Estimates from a network trained on simulations for possibly hypothetical materials (not calculations).

[ML-HSE06+SOC] GaAs0.5Sb0.5/In0.4375Al0.375Ga0.1875As0.75Sb0.25 on InP(001) (remark: this method failed a lab check): conduction band step from GaAs0.5Sb0.5 to In0.4375Al0.375Ga0.1875As0.75Sb0.25 = -0.02 eV
[ML-DD-RSH-CAM] Zn2GeSiP4 in I-4, P vacancy (remark: further charges may be stable): (+/0) level relative to the valence band maximum = 0.80 eV
[ML-r²SCAN] Bi2Ge4O11 in P4_2/m: K_0 = 45.2 GPa
[an ML model of a dielectric-dependent hybrid+SOC] β-Al0.25In0.25Ga1.5O3–β-Ga0.5Al1.5O3 heterointerface grown on β-Ga2O3(001) (remark: this method failed a lab check): valence band step from β-Al1.5Ga0.5O3 to β-Al0.25In0.25Ga1.5O3 = 0.29 eV
[ML-r²SCAN] zinc aluminum silicide ZnAl2Si28 in P1: predicted band gap = 0.40 eV
[ML-r²SCAN] Sn in I4_1/amd, dilute solid solution of iridium: solution enthalpy referenced to the pure solute element = 0.24 eV
[ML-r2SCAN+rVV10] film of La(001) on C-terminated MoC(0001) (remark: this method failed a lab check): interfacial cleavage energy = 4.81 J/m^2
[ML-r2SCAN+rVV10] Sc3Sn8As2P6Se32 in R3: predicted band gap = 0.00 eV
[ML-r2SCAN+rVV10 with HSE06 band edges] film of TiN(001) on BeAl2O4(100): electron barrier height = 4.29 eV
[ML-r²SCAN] glaserite-type Rb1.5Na0.5RuO4, (10-11) facet: surface energy σ = 0.29 J/m^2
[ML-r2SCAN+rVV10 with HSE06 band edges] SnSe(100) [Pnma] contacted by orthorhombic NiB(111) (remark: this method failed a lab check): electron barrier height = 0.44 eV
[ML-r²SCAN] Sc2Be2Ba intermetallic in I4/mmm, neutral vacant Sc site (Vac_Sc), Sc-rich: energy of formation = 1.98 eV
[ML-r2SCAN+rVV10] Ba3Zn intermetallic in Cmcm: plasma frequency = 1.73 eV
[ML-RPBE] BiTeCl in P63mc, (21-30) surface: DFT-RPBE adsorption energy E_ads of C = 4.61 eV
[an ML model of a dielectric-dependent hybrid+SOC] β-AlGa0.5In0.5O3–β-Al1.25In0.5Ga0.25O3 heterointerface grown on β-Ga2O3(010) (remark: this method failed a lab check): conduction band step from β-AlIn0.5Ga0.5O3 to β-Al1.25In0.5Ga0.25O3 = 0.38 eV
[ML-HSE06+SOC] InAs–In0.9375Ga0.0625As0.8125Sb0.1875 heterointerface grown on GaSb(001) (remark: this method failed a lab check): conduction band step from InAs to In0.9375Ga0.0625As0.8125Sb0.1875 = 0.04 eV
[ML-r2SCAN+rVV10] amorphous Mo74Zn26 oxynitride with 50% N (remark: a learned potential made the glass): Young's modulus E = 110 GPa
[ML-r²SCAN] Ga2BP3O12 in P6_3/m: electronic contribution to the dielectric constant = 2.72
[ML-r2SCAN+rVV10] Sc(OH)2I in Pnma: effective mass of electrons = 2.70 m₀
[ML-r2SCAN+rVV10 with HSE06 band edges] thallium hafnium selenide Tl2HfSe3 in P2_1/m, Ru-on-Hf substitution (Ru_Hf) (remark: further charges may be stable): (0/-) level relative to the valence band maximum = 0.21 eV
[ML-r2SCAN+rVV10] cubic FeNi3(110) grown on monoclinic Nb2Se3(10-1) (remark: this method failed a lab check): work of separation (WoS) = 1.82 J/m^2
[ML-BEEF-vdW, on RPBE's structures] zirconium lead carbide Zr2PbC in P6_3/mmc, (10-12) facet: CO adsorption energy (BEEF-vdW) = -2.04 eV
[ML-r2SCAN+rVV10] potassium mercury selenide K6HgSe4 in P6_3mc, (11-20) facet: ionisation energy = 3.02 eV
[ML-r²SCAN] Y2Au2Sn in P4/mbm, (201) surface: work function φ = 3.64 eV
[ML-r2SCANh] filled skutterudite CeRu4As12: ΔH_f = -0.61 eV per atom
[ML-HSE06+SOC] InP0.5625As0.4375–In0.8125Ga0.1875As0.3125P0.6875 heterointerface grown on InP(001) (remark: this method failed a lab check): valence band step from In0.8125Ga0.1875As0.3125P0.6875 to InAs0.4375P0.5625 = 0.10 eV
[ML-r2SCAN+rVV10] film of Re(0001) on CeO2(110) (remark: this method failed a lab check): interfacial cleavage energy = 1.93 J/m^2
[ML-r2SCAN+rVV10] InGa4Sb5 in R3m: effective mass of electrons = 0.050 m₀
[ML-r²SCAN] amorphous SiO2/HfO2 with a dipole layer of Yb oxide (remark: a learned potential made the glass; this method failed a lab check; the HfO2 is largely crystalline): threshold voltage shift = -0.253 V
[ML-r²SCAN] Zn2RhO2(SeO4) in C2/c: ΔH_f = -1.09 eV per atom
[ML-r2SCAN+U] TiGeVO6 in P4_2nm (remark: without LO-TO splitting): highest optical phonon frequency at Γ = 821 1/cm
[ML-HSE] Be2GeSiAs4 in I-4, Au on As's site (remark: further charges may be stable): (+/0) level relative to the valence band maximum = 0.13 eV